Surrogate-model predictions for real and hypothetical materials (not first-principles results).

compound	functional	remark	result
glassy Ge<sub>16</sub>Te<sub>7</sub>Se<sub>77</sub>	ML-DFT-HSE06	a learned potential made the glass	predicted gap without tail states 2.17 eV
glassy 71.8SiO<sub>2</sub>·28.2Al<sub>2</sub>O<sub>3</sub>	ML-DFT-r2SCAN	a learned potential made the glass	predicted bandgap energy with band tails included 4.63 eV